A fitted model's guesses for real and hypothetical materials:

V10CoIr4Pd4Rh (space group P-1) | ML-r²SCAN | estimated bandgap: 0.00 eV
ZnBeSe2 (space group Pmc21) | ML-r²SCAN | estimated bandgap: 2.97 eV
Zr8W16O63Te (space group R3) | ML-r²SCAN | estimated bandgap: 2.23 eV
Cr2Cu5Pt5 (space group C2/m) | ML-r²SCAN | estimated bandgap: 0.00 eV